README: all listed values are machine-learned estimates of what the stated method would give and should not be cited as calculations or measurements. Some random noise has been added.

Estimated r2SCAN predicts the work of separation after relaxation for a layer of Au(111) on a substrate of WB(112) with manganese impurities at 2.6e14 cm⁻² sandwiched between them (remark: not checked against measurements) to be 2.0 J/m^2.
If estimated r²SCAN+rVV10 is used for an overlayer of TiN(001) on YF3(010) with magnesium at 12.7 atoms per nm² at the buried interface (remark: this method failed a lab check: a work of adhesion's change between two substrates), the resulting work of separation (relaxed separated slabs minus the joined interface, per unit area, with the impurity on its preferred side) is 0.40 J/m^2.
The estimated r²SCAN+rVV10 value of the film-substrate work of separation (including relaxation, with the impurity remaining on the surface where it is more stable) for the Sn(100)/LiF(001) interface after the addition of fluorine at 9.9 atoms per nm² (remark: this method failed a lab check: a work of adhesion's change between two substrates) is 0.6 J/m^2.
For a single hydrogen interstitial at the plane of contact between Y2Au and Si(110) (remark: an idealized interface), the minimum segregation energy (interface minus semiconductor interior, at the most favourable site) expected from estimated r2SCAN is about -2.0 eV.
For the Au-B pair (Au_i–B_Si) in zinc blende SiGe (No. 216, alloy with ordered site occupancy), estimated HSE06 gives the pairing energy (positive means attraction) for neutral pair from neutral constituents as 0.8 eV.
Next is the Be_Si substitutional defect at the ZrIr2 (relaxed from COD 1522490)/Si(001) interface (remark: an idealized interface), where estimated r2SCAN puts the dopant segregation energy (positive if the dopant prefers the semiconductor interior to every interface site) at -1.5 eV.
Checked the estimated r2SCAN segregation energy per atom (most stable interface position minus a position inside the semiconductor) for the manganese interstitial at the interface that Si(001) forms with Ir (remark: an idealized interface) and got -2.2 eV.
Checked the estimated r2SCAN minimum segregation energy (interface minus semiconductor interior, at the most favourable site) for the cobalt interstitial at the plane of contact between Er and Si(111) (remark: an idealized interface) and got -1.4 eV.
The short answer is that the estimated HSE06 stepwise interstitial binding energy for interstitial copper bound to a vacancy with three S on neighbouring lattice sites in diamond-cubic Ge (Fd-3m) (remark: all defects neutral) is about 2.0 eV.
Here the total vacancy-dopant binding energy for a cluster of one Al and two Mg substituted next to a vacancy in diamond cubic Si (Fd-3m) (remark: all defects neutral) is given by estimated HSE06 as about 4.8 eV.
